Estimates, from a fitted model

Columns: ML-estimated band gap [electronvolts]; ML-estimated melting point [kelvin]; ML-estimated Young's modulus [GPa]; ML-estimated static dielectric constant
Mg6BiO8: 3.72 2000 210 12
K1 Na4 Sb3 Sn2: 0.67 820 29 18
HgIn1.47Ga0.53Se4 (space group I-4): 1.58 1100 45 13
Cs2P2Pd0.94Pt0.06Se6: 1.54 840 18 8
CsCaTeI2Br3: 2.20 770 15 8
NaHgAsSe3: 1.91 690 29 17
Cs19 H19 Hg7 N4 O4 Se19: 1.81 670 19 10
In1 K2 Se10: 1.80 680 24 12